Surrogate-model predictions

Task: estimate the estimated r2SCAN+rVV10 result for a Sn (101)/CdSnP$_{2}$ (101) stack (remark: this method failed a lab check: work of separation).
Answer: work of separation per unit area 1 J m⁻²

Task: estimate the estimated r2SCAN+rVV10 result for an YGe (111)/trigonal La$_{2}$O$_{3}$ (0001) stack (remark: this method failed a lab check: work of separation).
Answer: work of separation per unit area 1.3 J m⁻²

Task: estimate the estimated r2SCAN+rVV10 result for P63/mmc Ru(0001) on Fm-3m Ag(110).
Answer: work of separation per unit area 2.8 J m⁻²

Task: estimate the estimated r2SCAN+rVV10 result for P42/mnm CoF2(100) on R-3m CuRhO2(10-14).
Answer: work of separation per unit area 1.5 J m⁻²

Q: What does estimated r2SCAN+rVV10 give for a TaC (100)/Nb$_{4}$N$_{5}$ (001) stack?
A: The work of separation per unit area is 3.5 J m⁻².

Task: estimate the estimated r2SCAN+rVV10 result for Rh (111) on a rutile-type GeO$_{2}$ (101) substrate (remark: this method failed a lab check: a work of adhesion's change between two substrates).
Answer: interface separation energy 1.7 J m⁻²

Q: What does estimated r2SCAN+rVV10 give for a TiTe$_{2}$ (0001)/La$_{2}$BiO$_{2}$ (103) stack?
A: The work of separation per unit area is 0.7 J m⁻².

Q: What does estimated r2SCAN+rVV10 give for a FeAl$_{3}$Si$_{2}$ (001)/TaIr$_{3}$ (100) stack?
A: The work of separation per unit area is 5.5 J m⁻².

Q: What does estimated r2SCAN+rVV10 give for I4/mmm NbGa3(101) on P63/mmc Tm(10-10)?
A: The work of separation per unit area is 3.1 J m⁻².

Task: estimate the estimated r2SCAN+rVV10 result for a Cu$_{2}$GeTe$_{3}$ (010)/NiSb (10$\bar{1}$1) stack.
Answer: work of separation per unit area 1.2 J m⁻²

Q: What does estimated r2SCAN+rVV10 give for P4/mmm TaRu(110) on Cmce CoGe2(110)?
A: The work of separation per unit area is 4.2 J m⁻².

Q: What does estimated r2SCAN+rVV10 give for a TlI (010)/hexagonal CdS (10$\bar{1}$0) stack?
A: The work of separation per unit area is 0.4 J m⁻².

Task: estimate the estimated r2SCAN+rVV10 result for a Ni$_{3}$Se$_{2}$ (01$\bar{1}$2)/B (01$\bar{1}$2) stack (remark: this method failed a lab check: work of separation).
Answer: work of separation per unit area 2.1 J m⁻²

Task: estimate the estimated r2SCAN+rVV10 result for an YPt$_{2}$ (110)/LaBr$_{3}$ (11$\bar{2}$0) stack (remark: this method failed a lab check: work of separation).
Answer: work of separation per unit area 0.8 J m⁻²

Task: estimate the estimated r2SCAN+rVV10 result for an YSi (010)/β-Co (111) stack.
Answer: work of separation per unit area 2.4 J m⁻²

Q: What does estimated r2SCAN+rVV10 give for a Hf$_{5}$Ge$_{3}$ (10$\bar{1}$0)/LiO (10$\bar{1}$0) stack (remark: this method failed a lab check: work of separation)?
A: The work of separation per unit area is 5.6 J m⁻².

Q: What does estimated r2SCAN+rVV10 give for a Cr (110)/Gd$_{2}$BiO$_{2}$ (101) stack?
A: The work of separation per unit area is 2.4 J m⁻².

Task: estimate the estimated r2SCAN+rVV10 result for an Ir (111)/Ta$_{2}$O$_{5}$ (100) stack (remark: this method failed a lab check: work of separation).
Answer: work of separation per unit area 1.6 J m⁻²

Q: What does estimated r2SCAN+rVV10 give for a NbP (103)/Ca$_{4}$P$_{2}$O (001) stack (remark: this method failed a lab check: work of separation)?
A: The work of separation per unit area is 0.9 J m⁻².

Q: What does estimated r2SCAN+rVV10 give for Ba (110) on a Nb$_{2}$C (01$\bar{1}$2) substrate (remark: this method has passed no lab check, and failed one on pairs that react)?
A: The interface separation energy is 1.6 J m⁻².

Task: estimate the estimated r2SCAN+rVV10 result for a LaGaO$_{3}$ (001)/tetragonal BaTiO$_{3}$ (110) stack.
Answer: work of separation per unit area 2.9 J m⁻²

Task: estimate the estimated r2SCAN+rVV10 result for Y(0001) on AlN(10−10) (wurtzite structure) (remark: this method failed its lab check).
Answer: interface separation energy 2.7 J m⁻²

Task: estimate the estimated r2SCAN+rVV10 result for a Sn (110)/Nb$_{6}$C$_{5}$ (11$\bar{1}$) stack.
Answer: work of separation per unit area 2.6 J m⁻²

Q: What does estimated r2SCAN+rVV10 give for a HgIn (01$\bar{1}$2)/NbRh$_{3}$ (100) stack?
A: The work of separation per unit area is 3.1 J m⁻².

Task: estimate the estimated r2SCAN+rVV10 result for a RbN$_{3}$ (101)/InI (001) stack.
Answer: work of separation per unit area 0.4 J m⁻²

Q: What does estimated r2SCAN+rVV10 give for a Rb$_{2}$Se (110)/Bi$_{2}$SiO$_{5}$ (100) stack?
A: The work of separation per unit area is 0.8 J m⁻².

Q: What does estimated r2SCAN+rVV10 give for I4/mcm Fe2B(211) on Pm-3m LaPb3(110)?
A: The work of separation per unit area is 2 J m⁻².

Q: What does estimated r2SCAN+rVV10 give for Fm-3m Cs2PbCl6(110) on Fd-3m La2Hf2O7(110)?
A: The work of separation per unit area is 0.7 J m⁻².

Q: What does estimated r2SCAN+rVV10 give for an Ag (100)/Th$_{2}$N$_{2}$Te (103) stack (remark: this method failed a lab check: work of separation)?
A: The work of separation per unit area is 1.1 J m⁻².

Q: What does estimated r2SCAN+rVV10 give for an Yb (111)/Zr (10$\bar{1}$1) stack?
A: The work of separation per unit area is 2.1 J m⁻².

Q: What does estimated r2SCAN+rVV10 give for a TaNi$_{2}$ (110)/YbIn (100) stack?
A: The work of separation per unit area is 3.1 J m⁻².

Task: estimate the estimated r2SCAN+rVV10 result for a TeO$_{3}$ (01$\bar{1}$2)/SrCu$_{2}$O$_{2}$ (100) stack.
Answer: work of separation per unit area 2.2 J m⁻²